# Machine-learning estimates for materials that may not exist (not simulated directly)

1. tetragonal W2Pd9Te [P4/mmm]: ML-r²SCAN D(EF) 0.7 per eV per atom
2. orthorhombic HfZrP2S2 [Imm2]: ML-r²SCAN D(EF) 0.16 per eV per atom
3. tetragonal BaMg3Ga [I4/mmm]: ML-r²SCAN D(EF) 0.47 per eV per atom
4. hexagonal Ca3PtAl3Sn2 [P-62m]: ML-r²SCAN D(EF) 0.30 per eV per atom